These calculated values have been blurred a little, so none is exact.

The approximate r²SCAN (VASP, relaxed) result for the segregation energy ΔE_seg vs. bulk of Se for Si in the film (site 4, with 4 Ti, 1 Ge and 1 Si as neighbours) at a contact of amorphous Ti0.50(Si,Ge)0.50 on Si0.5Ge0.5, wide sample 1 is -2.8 eV.
Going by approximate DFT-r2SCAN, the barrier to long-range migration in three dimensions for Br_i diffusion in zinc-blende boron nitride (F-43m, singly positive) should be about 5.8 eV.
The table lists the approximate DFT-r2SCAN (0/1-) level relative to the valence band maximum for a C substitutional on Al paired with a Zn substitutional on Al in corundum (aluminum(III) oxide) as 4.85 eV.
Going by approximate DFT-HSE06, the metastable (0/1-) level's depth below the conduction band minimum for a N substitutional on Se paired with a vacant Se site in zinc monoselenide should be about 1.9 eV.
Entry for P migration by the interstitial mechanism in BN (F-43m, zinc-blende, charge +1) (remark: At the highest saddle the closed shell isn't the lowest electronic state): approximate DFT-HSE06 barrier to long-range migration in three dimensions = 4.00 eV.
The predicted Eb for Be_Al^{1-} + Ti_Al^{0} ⇌ (Be_Al–Ti_Al)^{1-} (positive means attraction) for a Be substitutional on Al paired with a Ti substitutional on Al in aluminium nitride, using approximate DFT-HSE06, is -0.04 eV.
The approximate DFT-HSE06 number for the Eb for Si_Zr^{0} + Sr_Zr^{0} ⇌ (Si_Zr–Sr_Zr)^{0} (positive means attraction) of a Si substitutional on Zr paired with a Sr substitutional on Zr in m-zirconium(IV) oxide (remark: the host may rearrange around Si_Zr–Sr_Zr(0); the host may rearrange around Sr_Zr(0)) is about 1.42 eV.
Estimated Eb for Hf_Al^{1+} + H_i^{1-} ⇌ (Hf_Al–H_i)^{0} (positive means attraction) for a Hf substitutional on Al paired with interstitial H in aluminium nitride (approximate DFT-HSE06): 1.3 eV.
At the approximate DFT-r2SCAN level, the segregation energy per point defect for a Σ11(113) grain boundary in Rh with S for its roomy atom is -0.9 eV.
Question: For an As substitutional on Te paired with an As substitutional on Te in cadmium(II) telluride (remark: a lower state of As_Te–As_Te(+1) may be missing), what is the (2+/1+) level relative to the valence band maximum in approximate DFT-r2SCAN? Answer: about -0.08 eV.
The approximate HSE06 with spin–orbit coupling result for the conduction-band offset (In0.1875Al0.4375Ga0.375As minus In0.375Ga0.625As) of the interface of InxGa1−xAs (x = 0.375) with In0.1875Al0.4375Ga0.375As grown on In0.375Ga0.625As(001) is 0.7 eV.
The approximate DFT-r2SCAN impurity energy at the interface relative to the Si interior for the Si0.75Ge0.25/Si(001) heterojunction with B on an interfacial Ge or Si site (1.69×10¹⁴ atoms/cm²) (remark: the alloy is an ordered stand-in) is -0.06 eV.
Modelling As in place of Ge or Si at the interface of Si0.5Ge0.5 on Si(111) (1.95×10¹⁴ per cm²) (remark: the alloy is an ordered stand-in) with approximate DFT-r2SCAN, one finds that the impurity energy at the interface relative to the Si interior is about -0.04 eV.
Estimated valence-band offset (MoSSe minus MoSTe) for monolayer MoSTe stacked on monolayer MoSSe (remark: this method failed a lab check: barrier for holes) (approximate r²SCAN+rVV10 with HSE06 band edges): about -0.30 eV.
